Machine-learning estimates, not calculations

| Compound | Symmetry | Case | Theory | Result |
|---|---|---|---|---|
| bixbyite In2O3 | - | complex of a Ca_In substitution and Te substituting for O | ML-estimated HSE06 | fixed-charge binding energy for Ca_In(-1) + Te_O(0) → Ca_In–Te_O(-1) 0.22 eV |
| alpha-quartz SiO2 | P3221 | Cr_i interstitial paired with a Cu_i interstitial | ML-predicted HSE06 | pair binding energy at total charge -1 1.05 eV |
| alpha-GaN | - | nearest-neighbour pair of one Na atom in place of a host Ga atom and S substituting for N | estimated HSE06 | pair binding energy for a Fermi level at mid-gap 1.26 eV |
| monoclinic HfO2 | - | Nb substituting for Hf immediately neighbouring Li occupying one Hf site | ML-HSE06 | fixed-charge binding energy (q = -3) 0.23 eV |